Machine-learning estimates, not calculations

Within ML-HSE06, the Mn_Al substitutional defect and F at an interstitial site on neighbouring sites in sapphire (Al2O3) is found to have a pair binding energy for a Fermi level at the conduction band's bottom of -0.31 eV.
The Bi_Si-Cl_C pair in 4H-SiC (P63mc) was studied in ML-predicted HSE06 (remark: shallow levels aren't counted), where its CBM-referenced depth of ε(+1/0) equals 0.72 eV.
Within surrogate HSE06, Fe replacing a Hf atom paired with P replacing a Zr atom in HfZrO4 (Pc) (an ordered alloy) (remark: shallow levels aren't counted) is found to have a ε(-3/-5) above the valence band maximum of 5.19 eV.
Vacancy-mediated Ti_Mg (V_Mg partner) in the -1 charge state in MgO (Fm-3m) (rock-salt) was studied in surrogate r2SCAN, where its long-range migration barrier equals 2.82 eV.
Within ML-predicted HSE06, a single Si atom replacing O next to the Fe interstitial in β-Ga2O3 (remark: shallow levels aren't counted) is found to have a ε(+1/0) measured down from the conduction band edge of 1.3 eV.
Within ML-HSE06, a single Ni interstitial with an interstitial Cl atom as its nearest neighbour in silicon (remark: shallow levels aren't counted) is found to have a +1/0 level relative to the VBM of 1.02 eV.
Within estimated HSE06, an extra F atom between lattice sites immediately neighbouring interstitial Be in α-quartz SiO2 is found to have a neutral-state association energy of 3.86 eV.
Within estimated HSE06, a single Cu interstitial adjacent to C at a site normally held by O in monoclinic ZrO2 (P21/c) is found to have a pair binding energy at total charge +7 of -0.23 eV.